Approximate values: calculated results with some random noise added.

Q: What is the approximate r2SCAN (Ansatz, on VASP's structure) shift of the electron barrier for an atom of sulfur inserted among 4 Ti, 2 Ge and 1 Si neighbours in a void of the amorphous Ti0.62(Si,Ge)0.38 contact film on Si0.5Ge0.5 (sample no. 4, site no. 1)? A: -0.03 eV.
At the approximate r2SCAN (VASP, unrelaxed) level, the shift of the electron barrier for Sn for Si in plane 4 (site 2, with 4 Si as neighbours) at a contact of amorphous Ti0.50Si0.50 on Si, sample 11 is 0.05 eV.
For P in a void of the film (site 2, with 3 Ti and 5 Si as neighbours) at a contact of amorphous Ti0.50Si0.50 on Si, sample 23, we find the approximate r2SCAN (Ansatz, on VASP's structure, k points: 4) shift of the electron barrier to be -0.06 eV.
For a system consisting of As_Si at the a-Co0.50Si0.50/Si contact (plane 4, site 1, 4 Si neighbours, sample 1), the approximate r2SCAN (VASP, unrelaxed, cells: 2, k points: 3, spin: False) shift of the electron barrier is about -0.61 eV.
